Machine-learning estimates, not calculations

Compound	Symmetry	System	Functional	Result
ZrO2	-	-1 state of mobile interstitial As, tetragonal	estimated r2SCAN	kinetic barrier to long-range diffusion 0.86 eV
rutile GeO2	-	vanadium diffusing interstitially, 4+ charge state	ML-estimated HSE06	migration barrier 0.95 eV
bixbyite Y2O3	-	S on interstitial sites carrying total charge -2	surrogate r2SCAN	migration barrier 1.63 eV
GaP	-	Ru on interstitial sites in charge state 0, zinc-blende	ML-r2SCAN	migration barrier 0.99 eV
Al2O3	-	O-site Br with an adjacent O vacancy, q = +1, corundum	ML-predicted HSE06	migration energy 4.68 eV
SiC	P63mc	Sn_C with a neighbouring V_C in charge state -2, 4H	ML-estimated r2SCAN	migration barrier 4.53 eV
ZrSiO4	-	Cl on O moving with a neighbouring V_O in the +3 charge state, zircon-type	estimated r2SCAN	energy barrier for diffusion (excluding formation) 2.84 eV
Sc2O3	Ia-3	vacancy-assisted F on O sites (with V_O), q = +3, bixbyite	ML-estimated r2SCAN	migration energy 1.15 eV
TaN	P-6m2	Au migration by the vacancy mechanism, WC-type, on N's site, paired with a vacancy of N	estimated r2SCAN	migration barrier 4.79 eV
TiO2	I41/amd	Zn_i carrying total charge 0, anatase	ML-estimated r2SCAN	migration energy 0.8 eV
LaAlO3	R-3c	Cr(i) carrying total charge +2, rhombohedral	surrogate HSE06	long-range migration barrier 1.98 eV
BN	-	mobile interstitial Ru carrying total charge +1, zinc-blende	ML-predicted r2SCAN	migration barrier 1.85 eV
hexagonal La2O3	-	Mg on interstitial sites [0]	ML-estimated r2SCAN	kinetic barrier to long-range diffusion 0.93 eV
InGaZnO4	-	diffusing Al interstitials with charge +1, ordered crystalline	ML-HSE06	migration barrier 1.13 eV
TiSi2	-	Co_Si–V_Si complex, C54	ML-predicted r2SCAN	migration enthalpy 1.16 eV
Si	Fd-3m	Pd(i)(+2), diamond-cubic	ML-estimated HSE06	migration barrier 0.68 eV
fcc Au	-	In on the Au site paired with a Au vacancy	surrogate r2SCAN	migration barrier 1.1 eV
Ge	-	vacancy-assisted Ag on Ge sites (with V_Ge) [+1], diamond-cubic	ML-predicted r2SCAN	energy barrier for diffusion (excluding formation) 0.98 eV
rock-salt ZrN	-	La_N bound to a nearest-neighbour N vacancy	surrogate r2SCAN	migration enthalpy 4.18 eV
HfO2	P21/c	Cr interstitial in the 0 charge state, monoclinic	ML-estimated r2SCAN	kinetic barrier to long-range diffusion 2.5 eV
zinc-blende ZnS	-	-1 state of Br on interstitial sites	ML-predicted r2SCAN	energy barrier for diffusion (excluding formation) 0.6 eV
litharge-type SnO	-	S_i(+2)	estimated HSE06	activation energy for migration 1.16 eV
GaN	-	F_N-V_N pair, q = +1, wurtzite	estimated HSE06	long-range migration barrier 3.92 eV
ZnSe	-	Hf(i) [+2], zinc-blende	ML-r2SCAN	kinetic barrier to long-range diffusion 1.39 eV